Learned estimates of DFT results for possibly hypothetical materials

| Crystal | Symmetry | Theory | Birefringence at 589 nm |
|---|---|---|---|
| Fr2Rb3AtN6 | Pmmm | ML-r2SCAN shifted to the HSE06 gap | 0.36 |